Estimated by a model fitted to DFT

## monoclinic HfO2 in P21/c, Be on Hf's site next to Sc on Hf's site
ML-HSE06 results
binding energy (positive if they attract) (Be_Hf(+1) + Sc_Hf(-1) → Be_Hf–Sc_Hf(0)): 0.93 eV

## silicon, B_Si-F_Si associate
estimated HSE06 results
binding energy (positive if they attract) (B_Si(-1) + F_Si(+2) → B_Si–F_Si(+1)): 1.28 eV

## alpha-alumina, C_Al-Se_O associate
ML-HSE06 results
remark: shallow levels aren't counted
transition level below conduction band (-4/-5): 0.75 eV

## α-quartz germanium dioxide in P3_121, trigonal, Ag_i diffusion, 2+ charge state
estimated HSE06 results
migration barrier: 0.24 eV

## zinc-blende GaAs in F-43m, In on Ga's site next to Re on Ga's site
ML-predicted HSE06 results
binding energy (positive if they attract) (In_Ga(0) + Re_Ga(0) → In_Ga–Re_Ga(0)): 0.08 eV

## monoclinic HZO in Pc, monoclinic, B_Zr-N_O associate, an ordered alloy
ML-HSE06 results
binding energy (positive if they attract) (Fermi level at mid-gap): 0.19 eV

## cadmium telluride, Cl_Te-F_Te associate
ML-estimated HSE06 results
binding energy (positive if they attract) (Cl_Te(+1) + F_Te(-1) → Cl_Te–F_Te(0)): 0.59 eV

## beta-gallium oxide, Lu_Ga-V_O associate
ML-predicted HSE06 results
binding energy (positive if they attract) (Lu_Ga(0) + v_O(+2) → Lu_Ga–v_O(+2)): 0.12 eV

## bulk 2H-molybdenum disulfide in P6_3/mmc, hexagonal, H_i diffusion, 1+ charge state
ML-r2SCAN results
migration barrier: 0.57 eV

## aluminum nitride, O_N-Zr_Al associate
ML-HSE06 results
remark: shallow levels aren't counted
transition level above valence band (+1/0): 4.26 eV

## zircon-type hafnium silicate, C_Si-Nb_Si associate
ML-estimated HSE06 results
remark: shallow levels aren't counted
transition level below conduction band (0/-1): 1.93 eV

## gallium phosphide, Se_P-Cr_i associate
ML-predicted HSE06 results
remark: shallow levels aren't counted
transition level above valence band (+1/0): 1.87 eV

## cassiterite (tin dioxide), In_Sn-Mg_Sn associate
estimated HSE06 results
binding energy (positive if they attract) (Fermi level at the conduction band's bottom): -0.79 eV

## BAs in F-43m, Nb migration by the interstitial mechanism, zinc-blende, charge +3
ML-predicted r2SCAN results
migration barrier: 2.38 eV

## m-zirconia, As_O-Nb_Zr associate
ML-estimated HSE06 results
remark: shallow levels aren't counted
transition level above valence band (+3/+2): 1.99 eV

## hexagonal boron nitride in P6_3/mmc, hexagonal, Co_i diffusion, 2+ charge state
ML-estimated r2SCAN results
migration barrier: 0.42 eV

## BeO in P63mc, Ba migration by the interstitial mechanism, wurtzite, charge +2
ML-HSE06 results
migration barrier: 1.7 eV

## 4H-SiC in P63mc, Cl on C's site next to Pd on Si's site
ML-predicted HSE06 results
binding energy (positive if they attract) (Cl_C(+2) + Pd_Si(-1) → Cl_C–Pd_Si(+1)): 3.24 eV

## indium phosphide, Ga_P-Hf_In associate
ML-HSE06 results
remark: shallow levels aren't counted
transition level below conduction band (0/-1): 0.55 eV

## monoclinic IGZO in P2/m, monoclinic, Ge_Ga-Zn_Ga associate, an ordered alloy
ML-estimated HSE06 results
remark: shallow levels aren't counted
transition level below conduction band (+1/0): 2.74 eV

## zinc oxide, Fe–vacancy pair moving on the Zn sublattice, neutral charge state
ML-predicted r2SCAN results
migration barrier: 1.33 eV

## GaN in P63mc, Fe migration by the vacancy mechanism, wurtzite, on Ga's site, paired with a vacancy of Ga, charge -2
surrogate r2SCAN results
migration barrier: 2.21 eV

## magnesium oxide, F_O-Cl_i associate
estimated HSE06 results
remark: shallow levels aren't counted
transition level above valence band (+2/+1): 2.53 eV

## quartz (silica) in P3_221, trigonal, Al_Si-Nb_Si associate
ML-predicted HSE06 results
remark: shallow levels aren't counted
transition level above valence band (+1/0): 0.5 eV